Machine-learning estimates, not calculations

{"compound": "baddeleyite-type hafnium(IV) oxide", "system": "K–K complex (K_Hf–K_Hf)", "method": "surrogate HSE06 hybrid DFT", "E_bind for (K_Hf-K_Hf)^0 formed from K_Hf^0 + K_Hf^0 (positive = bound) [eV]": 2.21}
{"compound": "beta-Ga2O3", "space_group": "C2/m", "system": "Cd on Ga's site next to Mo on Ga's site", "method": "ML-predicted HSE06 hybrid DFT", "E_bind for (Cd_Ga-Mo_Ga)^- formed from Cd_Ga^- + Mo_Ga^0 (positive = bound) [eV]": 0.06}
{"compound": "3C-SiC", "space_group": "F-43m", "system": "Au on Si's site next to Ti on C's site", "method": "surrogate HSE06 hybrid DFT", "E_bind for EF = Ev + Eg/2 (positive = bound) [eV]": 2.21}
{"compound": "wurtzite aluminium nitride", "system": "S–P complex (S_N–P_Al)", "method": "surrogate HSE06 hybrid DFT", "E_bind for (P_Al-S_N)^+ formed from P_Al^0 + S_N^+ (positive = bound) [eV]": 1.06}
{"compound": "zinc-blende indium monophosphide", "system": "vacancy–As complex (V_In–As_In)", "method": "ML-predicted HSE06 hybrid DFT", "E_bind for (As_In-V_In)^- formed from As_In^+ + V_In^2- (positive = bound) [eV]": 1.47}
{"compound": "wurtzite GaN", "space_group": "P63mc", "system": "B on Ga's site next to Zr on Ga's site", "method": "ML-HSE06 hybrid DFT", "E_bind for (B_Ga-Zr_Ga)^+ formed from B_Ga^0 + Zr_Ga^+ (positive = bound) [eV]": 0.16}
{"compound": "diamond-cubic germanium", "space_group": "Fd-3m", "system": "Na–vacancy complex (Na_i–V_Ge)", "method": "estimated HSE06 hybrid DFT", "E_bind for neutral defects (positive = bound) [eV]": 1.3}
{"compound": "α-aluminum(III) oxide", "system": "Be–La complex (Be_i–La_Al)", "method": "ML-HSE06 hybrid DFT", "E_bind for (La_Al-Be_i)^2+ formed from La_Al^0 + Be_i^2+ (positive = bound) [eV]": 0.36}
{"compound": "α-quartz silicon(IV) oxide", "space_group": "P3221", "system": "vacancy–O complex (V_Si–O_Si)", "method": "ML-HSE06 hybrid DFT", "E_bind for (O_Si-V_Si)^0 formed from O_Si^0 + V_Si^0 (positive = bound) [eV]": 1.77}
{"compound": "monoclinic ZrO2", "space_group": "P21/c", "system": "N on O's site next to a vacancy of Zr", "method": "ML-HSE06 hybrid DFT", "E_bind for n-type limit, EF = Ec (positive = bound) [eV]": -0.85}
{"compound": "alpha-quartz GeO2", "space_group": "P3121", "system": "Mg on Ge's site next to Nb on Ge's site", "method": "surrogate HSE06 hybrid DFT", "E_bind for (Mg_Ge-Nb_Ge)^- formed from Mg_Ge^2- + Nb_Ge^+ (positive = bound) [eV]": 1.93}
{"compound": "CaF2", "space_group": "Fm-3m", "system": "Na on Ca's site next to interstitial Cu", "method": "ML-predicted HSE06 hybrid DFT", "E_bind for (Na_Ca-Cu_i)^+ formed from Na_Ca^- + Cu_i^2+ (positive = bound) [eV]": 1.4}